Calculated results with some random noise added

silicon, nearest-neighbor pair of gallium in place of one silicon atom and aluminum at a silicon site by approximate HSE06 => binding energy for Al_Si(-1) + Ga_Si(-1) → Al_Si–Ga_Si(-2) -0.92 eV
InGaZnO4 (P2/m), Li on Zn's site next to interstitial F, an ordered alloy by approximate HSE06 (remark: Li_Zn–F_i(0) can rearrange into a lower defect; Li_Zn–F_i can rearrange into a lower defect) => (0/-1) level measured from the valence band maximum 0.67 eV
alpha-Al2O3 (R-3c), substitutional Hf on the Al site adjacent to Y occupying one Al site by approximate HSE06 => defect-pair binding energy for Hf_Al(-1) + Y_Al(0) → Hf_Al–Y_Al(-1) 0.87 eV
CaF2 (Fm-3m), vacancy left by a missing F atom directly beside La on the Ca sublattice by approximate HSE06 => location of ε(-1/-2) above the valence band edge 8.91 eV